Neural-network predictions (not simulated directly)

We ran ML-r2SCAN on La$_2$O$_6$ScY (P2$_1$/c) and found that its ε$_∞$ is 4.4.
When a Pb(100) contact to PbI$_2$ monolayer is calculated with ML-r²SCAN+rVV10 with HSE06 band edges (remark: this method failed a lab check), the Schottky barrier Φ$_n$ is -0.2 eV.
When Au$_2$S$_3$Si (021) (Cmce) is calculated with ML-r²SCAN+rVV10, the ionization energy is 6.0 eV.
We ran ML-r²SCAN+rVV10 on the Zn(0001)/Y$_2$SiO$_5$(−111) (X2 oxyorthosilicate type) interface (remark: this method failed a lab check) and found that its ideal work of separation is 0.8 J/m2.
We ran ML-r2SCAN on Al$_3$GaPt$_4$Sc$_3$Ta (P3m1) and found that its plasma energy ħω_p is 2.6 eV.
When amorphous silicon boron oxynitride (B/(Si+B) = 0.37, N/(N+O) = 0.55) is calculated with ML-r²SCAN with HSE06's shift (remark: a learned potential made the glass; this method failed a lab check), the estimated Tauc gap is 4.9 eV.
We ran ML-r²SCAN+U on Ba$_7$Cl$_4$CoO$_{21}$V$_6$ (Cmcm) and found that its bulk modulus K is 60 GPa.
When a dilute Ag impurity in rhodium (P6$_3$/mmc) is calculated with ML-r2SCAN, the enthalpy of solution from the pure element is 1.1 eV.
When a TaN(110) contact to antimonene monolayer is calculated with ML-r²SCAN+rVV10, the energy per unit area to separate the interface into unrelaxed slabs is 2.5 J/m2.
We ran ML-r2SCAN on Nb$_4$NiSi (110) (P4/mcc) and found that its surface energy γ is 2.7 J/m2.
We ran ML-HSE06 with spin–orbit coupling on the In$_{0.125}$Al$_{0.125}$Ga$_{0.75}$As$_{0.375}$P$_{0.625}$/Si$_{0.65625}$Ge$_{0.21875}$Sn$_{0.125}$ interface, coherently strained to (110)-oriented GaAs (remark: this method failed a lab check) and found that its VBO (In$_{0.125}$Al$_{0.125}$Ga$_{0.75}$As$_{0.375}$P$_{0.625}$ relative to Si$_{0.65625}$Ge$_{0.21875}$Sn$_{0.125}$) is -0.5 eV.
When CoGe$_2$Ni$_3$ (P3m1) is calculated with ML-r2SCAN, the ΔH$_f$ is -0.1 eV atom⁻¹.
When HgIn(01-12) [R-3m]/MgCu$_2$(100) [Fd-3m] is calculated with ML-r²SCAN+rVV10 (remark: this method failed a lab check), the ideal work of separation is 2.0 J/m2.
We ran ML-r²SCAN+rVV10 on the Nb(110)/Li-terminated LiAlO$_2$(101) (γ-LiAlO2 type) interface (remark: this method failed a lab check) and found that its ideal work of separation is 1.2 J/m2.
We ran ML-r²SCAN+U on Tl4CrO5 (I4) (remark: without LO-TO splitting) and found that its top zone-centre optical mode is 745 1/cm.
We ran ML-r²SCAN+rVV10 on Pd(111) on HfSiO4(100) (zircon structure) (remark: this method failed a lab check) and found that its ideal work of separation is 1.0 J/m2.
We ran ML-r²SCAN+U on FeO$_9$ScSr$_2$V$_3$ (Ima2) (remark: without LO-TO splitting) and found that its top zone-centre optical mode is 725 1/cm.
We ran ML-r²SCAN+rVV10 with HSE06 band edges on CuCl(110) [F-43m] grown on CdSe(110) [F-43m] and found that its VBO (CuCl relative to CdSe) is 0.4 eV.
When ErGa$_6$Pd (102) (P4/mmm) is calculated with ML-r2SCAN, the surface energy γ is 0.9 J/m2.
When P21/m MoTe2(001) on P4mm PbTiO3(100) is calculated with ML-r²SCAN+rVV10 with HSE06 band edges (remark: this method failed a lab check), the Schottky barrier Φ$_n$ is 1.9 eV.
We ran ML-r²SCAN+rVV10 on NbO$_6$Re (P2$_1$/m) and found that its shear modulus μ is 47 GPa.
We ran ML-r²SCAN with HSE06 band edges on a Ce-on-Na substitution in pentasodium aluminate (Pbca) (remark: further charges may be stable) and found that its (0/-1) CTL above the VBM is 4.6 eV.
We ran ML-r²SCAN+rVV10 with HSE06 band edges on Cu(001) on SnO2(110) (rutile structure) and found that its Schottky barrier Φ$_n$ is -0.2 eV.
When a S vacancy in NbH$_8$C$_5$S$_3$O$_3$ (P-1) is calculated with ML-DD-RSH-CAM (remark: further charges may be stable), the (+1/0) CTL above the VBM is 1.2 eV.
We ran ML-r²SCAN and r²SCAN+rVV10 on AgBr$_4$Cs$_5$ (I4/mmm) and found that its ε$_s$ is 6.5.
We ran ML-r2SCAN on Ni$_3$Sn (100) (Pm-3m) and found that its vacuum work function is 4.5 eV.
When a TiTe$_2$ contact to PtTe$_2$ monolayer is calculated with ML-r²SCAN+rVV10 with HSE06 band edges (remark: this method failed a lab check), the Schottky barrier Φ$_n$ is 0.8 eV.
When Cs$_2$H$_6$Sn (Fm-3m) (for T = 300 K) is calculated with ML-r²SCAN+rVV10, the κ$_{lat}$ without phonon-isotope scattering is 2.4 W/(m·K).
We ran ML-r2SCAN on AlC$_4$Hf$_6$ (100) (Pmma) and found that its surface energy γ is 2.1 J/m2.
When As on the W site in AsCuO$_8$W$_2$ (P-1) (under the most favorable growth conditions for the defect) is calculated with ML-r²SCAN with HSE06 band edges (remark: further charges may be stable), the midgap formation energy is 0.6 eV.
When Fe2Rh5Si (Pbam) is calculated with ML-r2SCAN, the ΔH$_f$ is -0.4 eV atom⁻¹.
When a-Ga$_{0.07}$Ge$_{0.05}$Si$_{0.14}$Te$_{0.74}$ is calculated with an ML model of a learned potential, the density is 4.9 g/cm3.